Estimates, from a fitted model

# ML-estimated characteristic Debye temperature [K]
ZnSiW2N6 403
CaHg2Cu2 193
Ba0.85Rh1.2Y2.8As12 302
Pr0.882Dy0.098Sb0.81Te1.21 217
ZrP1.79S0.21 489
Sr2Mn2CuSb2O2 235
Ba3LaSnSi4Pd4 248
NaI0.8Br0.2 172
LiBi2 125
O10Pr4Rh3 395
CeSi3Ni 408
Ta0.73Hf0.27C 584
cubic DyAu2Pb (Fm-3m, cubic) 142
tetragonal TbHIn5 (P4/mmm, tetragonal) 200
Tm0.7Bi1.3Rh3.5S2 231
NaPbF3 249
hexagonal ZrRh0.2Si1.8 (P6222, hexagonal) 540
Au0.63Pd0.37Te2 179
Mn0.085Ni0.765V2Se4 265
Bi2Rh3.29Al0.21S2 209
YMoPd 254
CuPd2Se2 216
LiNbTiVMn 318
Nb2.86Al1.14 312
GdGeNi 285
La2BGe3 306
cubic Tm2Zr2O7 (Fd-3m, cubic) 511
GeCu2 317
MgSb2 208
GaSn2Au 183
HoS3 265
Ba5PN5 213